Values estimated by a neural network for materials that may not exist (not first-principles results).

When the interface of InAs with In0.875Al0.125As0.0625P0.9375 on a (001) InP substrate is calculated with ML-HSE06+SOC (remark: this method failed a lab check), the VBO (InAs − In0.875Al0.125As0.0625P0.9375) is 0.59 eV. When In0.75Al0.25As0.875Sb0.125/Al0.3125Ga0.6875As on InP0.875Sb0.125(001) is calculated with ML-HSE06+SOC (remark: this method failed a lab check), the VBO (In0.75Al0.25As0.875Sb0.125 − Al0.3125Ga0.6875As) is 0.00 eV. When the interface of Al0.875In0.125As with ZnS0.25Se0.625Te0.125 on a (001) Ge substrate is calculated with ML-HSE06+SOC (remark: this method failed a lab check), the VBO (In0.125Al0.875As − ZnS0.25Se0.625Te0.125) is 0.38 eV. When the interface of Cd0.4375Zn0.5625Se with Zn0.875Cd0.125S0.125Te0.875 on a (001) InP substrate is calculated with ML-HSE06+SOC (remark: this method failed a lab check), the VBO (Zn0.5625Cd0.4375Se − Zn0.875Cd0.125S0.125Te0.875) is -0.89 eV. We ran ML-HSE06+SOC on the interface of Al0.3125Ga0.6875As0.9375Sb0.0625 with GaSb0.625As0.375 on a (001) GaAs substrate (remark: this method failed a lab check) and found that its VBO (Al0.3125Ga0.6875As0.9375Sb0.0625 − GaAs0.375Sb0.625) is -0.86 eV. We ran ML-HSE06+SOC on the interface of In0.1875Al0.0625Ga0.75As with In0.1875Al0.8125As0.5Sb0.5 on a (001) In0.125Al0.875As substrate (remark: this method failed a lab check) and found that its VBO (In0.1875Al0.0625Ga0.75As − In0.1875Al0.8125As0.5Sb0.5) is -0.31 eV. When In0.1875Ga0.8125As0.75P0.25/Ga0.25Al0.75As0.5P0.5 on InP(001) is calculated with ML-HSE06+SOC (remark: this method failed a lab check), the VBO (In0.1875Ga0.8125As0.75P0.25 − Ga0.25Al0.75As0.5P0.5) is 0.41 eV. We ran ML-HSE06+SOC on the interface of Ga0.0625Al0.9375As with Ga0.25Al0.75P on a (110) GaP0.875Sb0.125 substrate (remark: this method failed a lab check) and found that its VBO (Al0.9375Ga0.0625As − Al0.75Ga0.25P) is 0.55 eV. We ran ML-HSE06+SOC on the interface of GaAs0.3125P0.5625Sb0.125 with ZnSe on a (001) ZnSe substrate (remark: this method failed a lab check) and found that its VBO (GaAs0.3125P0.5625Sb0.125 − ZnSe) is 0.90 eV. When the interface of GaSb with Ge on a (001) InAs substrate is calculated with ML-HSE06+SOC (remark: this method failed a lab check), the VBO (GaSb − Ge) is -0.20 eV. We ran ML-HSE06+SOC on the interface of Ge0.53125Si0.46875 with Si on a (110) Ge substrate (remark: this method failed a lab check) and found that its VBO (Si0.46875Ge0.53125 − Si) is 0.28 eV. When the interface of AlP with Zn0.75Mg0.25S0.1875Se0.8125 on a (110) AlP substrate is calculated with ML-HSE06+SOC (remark: this method failed a lab check), the VBO (AlP − Zn0.75Mg0.25S0.1875Se0.8125) is 0.11 eV. When the interface of Ge0.0625Si0.9375 with Al0.5In0.5As on a (001) GaP substrate is calculated with ML-HSE06+SOC (remark: this method failed a lab check), the VBO (Si0.9375Ge0.0625 − In0.5Al0.5As) is -0.28 eV. We ran ML-HSE06+SOC on the interface of Si0.8125Ge0.0625Sn0.125 with Ge0.40625Si0.59375 on a (001) Si0.875Ge0.125 substrate (remark: this method failed a lab check) and found that its VBO (Si0.8125Ge0.0625Sn0.125 − Si0.59375Ge0.40625) is 0.14 eV. We ran ML-HSE06+SOC on Hg0.5Zn0.5Se/In0.625Al0.1875Ga0.1875P on GaAs(001) (remark: this method failed a lab check) and found that its VBO (Hg0.5Zn0.5Se − In0.625Al0.1875Ga0.1875P) is 0.20 eV. We ran ML-HSE06+SOC on GaAs0.5Sb0.5/In0.125Al0.6875Ga0.1875As0.6875Sb0.3125 on GaSb(001) (remark: this method failed a lab check) and found that its VBO (GaAs0.5Sb0.5 − In0.125Al0.6875Ga0.1875As0.6875Sb0.3125) is 0.37 eV. We ran ML-HSE06+SOC on the interface of Ga0.375In0.625Sb with AlSb on a (001) InAs0.5Sb0.5 substrate (remark: this method failed a lab check) and found that its VBO (In0.625Ga0.375Sb − AlSb) is 0.41 eV. When the interface of InAs with In0.4375Al0.5625As0.5Sb0.5 on a (001) InAs substrate is calculated with ML-HSE06+SOC (remark: this method failed a lab check), the VBO (InAs − In0.4375Al0.5625As0.5Sb0.5) is -0.12 eV. When the interface of In0.75Al0.25As0.375P0.625 with Si0.34375Ge0.5625Sn0.09375 on a (001) InP substrate is calculated with ML-HSE06+SOC (remark: this method failed a lab check), the VBO (In0.75Al0.25As0.375P0.625 − Si0.34375Ge0.5625Sn0.09375) is -0.81 eV. We ran ML-HSE06+SOC on the interface of Ga0.75Al0.25N with In0.125Al0.25Ga0.625N on a (10−10) ZnO substrate (remark: this method failed a lab check) and found that its VBO (Al0.25Ga0.75N − In0.125Al0.25Ga0.625N) is -0.08 eV. We ran ML-HSE06+SOC on the interface of Ga0.5In0.5P with Al0.75In0.25As on a (110) AlAs substrate (remark: this method failed a lab check) and found that its VBO (In0.5Ga0.5P − In0.25Al0.75As) is -0.18 eV. We ran ML-HSE06+SOC on the interface of Hg0.6875Mg0.3125Se0.1875Te0.8125 with CdTe0.8125S0.1875 on a (110) CdTe substrate (remark: this method failed a lab check) and found that its VBO (Hg0.6875Mg0.3125Se0.1875Te0.8125 − CdS0.1875Te0.8125) is 0.16 eV. When Zn0.4375Cd0.5625Se/Cd0.25Mg0.75S on GaAs(110) is calculated with ML-HSE06+SOC (remark: this method failed a lab check), the VBO (Zn0.4375Cd0.5625Se − Cd0.25Mg0.75S) is 1.42 eV. We ran ML-HSE06+SOC on the interface of In0.5Al0.3125Ga0.1875As with Ga0.6875Al0.3125As on a (001) InP substrate (remark: this method failed a lab check) and found that its VBO (In0.5Al0.3125Ga0.1875As − Al0.3125Ga0.6875As) is -0.18 eV. We ran ML-HSE06+SOC on the interface of Ga0.625Al0.375As with GaAs on a (110) Ge substrate (remark: this method failed a lab check) and found that its VBO (Al0.375Ga0.625As − GaAs) is -0.22 eV. When In0.3125Ga0.6875Sb/ZnSe on InP(110) is calculated with ML-HSE06+SOC (remark: this method failed a lab check), the VBO (In0.3125Ga0.6875Sb − ZnSe) is 1.84 eV. When the interface of In0.625Al0.1875Ga0.1875As with AlSb0.75As0.25 on a (001) InP substrate is calculated with ML-HSE06+SOC (remark: this method failed a lab check), the VBO (In0.625Al0.1875Ga0.1875As − AlAs0.25Sb0.75) is -0.34 eV. When the interface of ZnTe0.0625Se0.9375 with AlAs on a (001) Zn0.25Mg0.75S substrate is calculated with ML-HSE06+SOC (remark: this method failed a lab check), the VBO (ZnSe0.9375Te0.0625 − AlAs) is -0.32 eV. When the interface of In0.0625Al0.9375P0.9375Sb0.0625 with Ga0.9375In0.0625As on a (001) In0.5Ga0.5P substrate is calculated with ML-HSE06+SOC (remark: this method failed a lab check), the VBO (In0.0625Al0.9375P0.9375Sb0.0625 − In0.0625Ga0.9375As) is -0.67 eV. When the interface of Ga0.5In0.5As with AlAs on a (110) InP substrate is calculated with ML-HSE06+SOC (remark: this method failed a lab check), the VBO (In0.5Ga0.5As − AlAs) is 0.42 eV. We ran ML-HSE06+SOC on the interface of GaSb with Ga0.4375In0.5625As on a (001) Al0.25Ga0.75P substrate (remark: this method failed a lab check) and found that its VBO (GaSb − In0.5625Ga0.4375As) is 0.98 eV. When the interface of In0.6875Ga0.3125As0.8125Sb0.1875 with CdSe0.9375S0.0625 on a (001) GaSb substrate is calculated with ML-HSE06+SOC (remark: this method failed a lab check), the VBO (In0.6875Ga0.3125As0.8125Sb0.1875 − CdS0.0625Se0.9375) is 1.01 eV.